Estimates for ideal, clean interfaces

cubic thorium monotelluride (110) on cubic Mg<sub>3</sub>NF<sub>3</sub>(100); ML-r2SCAN+rVV10 (remark: this method failed a lab check: work of separation); work of separation: 0.7 J/m2
nickel(001) coating on tetragonal zirconia-type hafnium oxide (001); ML-r2SCAN+rVV10 (remark: this method failed a lab check: a work of adhesion's change between two substrates); work of separation: 1.63 J/m2
Fdd2 Au2O3(100) on R-3m SrUO4(01-12); ML-r2SCAN+rVV10; work of separation: 1.47 J/m2
tetragonal bismuth oxyiodide (001) on cubic thallium bromide (110); ML-r2SCAN+rVV10; work of separation: 0.26 J/m2
tetragonal NbRu(101) on cubic lanthanum zirconate (110); ML-r2SCAN+rVV10 (remark: this method failed a lab check: work of separation); work of separation: 1.35 J/m2
I4/mmm In(001) on P-3m1 ZrTe2(0001); ML-r2SCAN+rVV10; work of separation: 0.53 J/m2
P4/nmm Ta2Se(001) on P-6m2 ZrTe(10-10); ML-r2SCAN+rVV10; work of separation: 0.35 J/m2
I4/m Nb5Se4(110) on P41212 Ti5Si4(001); ML-r2SCAN+rVV10; work of separation: 2.5 J/m2